Neural-network predictions for known or invented materials (not simulated directly).

Task: estimate the ML-DFT-r2SCAN result for tetragonal Rh3Pd8 (I-42d).
Answer: Drude plasma energy ħΩ_p 4.74 eV

Task: estimate the ML-DFT-r2SCAN result for tetragonal Sc2Rh2In (P4/mbm).
Answer: Drude plasma energy ħΩ_p 3.82 eV